Predictions of a model fitted to DFT for real and hypothetical materials (not calculations):

* CaFe2O4-type SrY2O4(100)/t-ZrO2(001): ML-r²SCAN+rVV10 with HSE06 band edges valence band offset (SrY2O4 relative to ZrO2) 1.87 eV
* P2/c ScNbO4(010) on P-43m Cu3TaS4(100): ML-r²SCAN+rVV10 with HSE06 band edges valence band offset (ScNbO4 relative to Cu3TaS4) -2.27 eV
* orthorhombic SrCO3(001)/orthorhombic CsPbBr3(010): ML-r²SCAN+rVV10 with HSE06 band edges valence band offset (SrCO3 relative to CsPbBr3) -1.72 eV
* R-3m B(11-20) on P-3m1 SrMg2Bi2(0001): ML-r²SCAN+rVV10 with HSE06 band edges valence band offset (B relative to SrMg2Bi2) -0.12 eV
* rhombohedral RbLuO2(10-14)/cubic KCl(100): ML-r²SCAN+rVV10 with HSE06 band edges valence band offset (RbLuO2 relative to KCl) 2.33 eV
* tetragonal HgCdTe2(100) [zincblende (110)]/cubic LaAlO3(110): ML-r²SCAN+rVV10 with HSE06 band edges valence band offset (HgCdTe2 relative to LaAlO3) 2.48 eV
* P-3m1 PtS2(0001) on Pm-3m BaSnO3(100): ML-r²SCAN+rVV10 with HSE06 band edges valence band offset (PtS2 relative to BaSnO3) 0.61 eV
* orthorhombic Ag3PS4(010)/rhombohedral GeSb2Te4(0001): ML-r²SCAN+rVV10 with HSE06 band edges valence band offset (Ag3PS4 relative to GeSb2Te4) -1.15 eV